A fitted model's guesses for possibly hypothetical materials (not calculations).

Within an ML model of a dielectric-dependent hybrid + SOC, the interface of Pb0.5Ba0.5TiO3 with Ag0.5K0.5NbO3 grown on LaScO3(001) (remark: this method failed a lab check) is found to have a VBM of the first layer relative to the second layer of 0.35 eV.

Within an ML model of a dielectric-dependent hybrid + SOC, the interface of PbSnO3 with AgNbO3 grown on La0.5Y0.5ScO3(001) (remark: this method failed a lab check) is found to have a VBM of the first layer relative to the second layer of -0.28 eV.

Within an ML model of a dielectric-dependent hybrid + SOC, the interface of LaIn0.25Ga0.75O3 with Sr0.5Pb0.5Sn0.5Ti0.5O3 grown on SrTiO3(001) (remark: this method failed a lab check) is found to have a VBM of the first layer relative to the second layer of -0.84 eV.

Within an ML model of a dielectric-dependent hybrid + SOC, β-Al0.25In0.5Ga1.25O3/β-Al0.75In0.5Ga0.75O3 on β-AlIn0.25Ga0.75O3(001) (remark: this method failed a lab check) is found to have a VBM of the first layer relative to the second layer of 0.08 eV.